At the ML-r2SCAN level, the (010) facet of Sr3TiSb4O15 [#7] shows a surface energy of 1.25 J/m².

At the ML-r2SCAN level, Ti3NiY2Al3 [P-62m] shows a plasma frequency of 1.91 eV.